Surrogate-model predictions

Formula & Theory & Remark & Work of separation [J/m²] \\
\hline
orthorhombic SrSn(111) on cubic ScPtSb(100) & surrogate r²SCAN+rVV10 & this method failed a lab check: work of separation & 1.3 \\
P6422 TaSi2(10-11) on Fm-3m BaSe(100) & surrogate r²SCAN+rVV10 & this method failed a lab check: work of separation & 0.73 \\
Fd-3m YIr2(110) on R-3c InF3(10-14) & surrogate r²SCAN+rVV10 & this method failed a lab check: work of separation & 3.29 \\
Cmcm BaPd(010) on R-3m TlSbTe2(11-20) & surrogate r²SCAN+rVV10 & this method failed a lab check: work of separation & 1.26 \\